Within ML-r²SCAN, Ir1 La2 Ru1 [No. 11] is found to have an estimated band gap of 0.00 eV.
Within ML-r²SCAN, Ba3Pd6Al5 [Immm] is found to have a plasma frequency of 3.27 eV.
Ca1 H2 [No. 62] was studied in ML-HSE06, where its electronic permittivity equals 4.03.
Within ML-r²SCAN, the interchange of one Hf atom and one N atom in Hf1 N5 Sr1 Y3 [No. 156] (charge: 0) is found to have an energy to exchange two nearby atoms of 9.09 eV.